Estimated by a model fitted to DFT

bulk 2H-MoS2, interstitial C in the first coordination shell of substitutional Ga on the S site
functional: ML-HSE06
energy released by the reaction Ga_S(-1) + C_i(+1) → Ga_S–C_i(0): 1.51 eV

3C-SiC (F-43m), Cl at a C site paired with a K interstitial
functional: estimated HSE06
fixed-charge binding energy (q = +4): -1.37 eV

hexagonal GaN, V_N-F_i complex
functional: estimated HSE06
binding energy for E_F pinned at mid-gap: 1.72 eV

monoclinic ZrO2, nearest-neighbor pair of Sr replacing a Zr atom and Fe in place of one Zr atom
functional: ML-estimated HSE06
fixed-charge binding energy (q = -4): -0.55 eV

m-HfO2, N on O's site next to interstitial Fe
functional: estimated HSE06
complex binding energy, N_O(+2) + Fe_i(+3) → N_O–Fe_i(+5): -0.61 eV

beta-Si3N4, Hf in place of one Si atom next to interstitial Fe
functional: estimated HSE06
defect-pair binding energy for Hf_Si(-2) + Fe_i(0) → Hf_Si–Fe_i(-2): 1.13 eV

bixbyite In2O3 (Ia-3), Mn substituting for In beside substitutional Li on the In sublattice
functional: estimated HSE06
binding energy of the pair in charge state +1: 0.84 eV

HfSiO4 (I41/amd), first-neighbour pair formed by Mg on the Hf sublattice and the Sc_Si substitutional defect
functional: ML-predicted HSE06
complex binding energy for total charge 0: 1.19 eV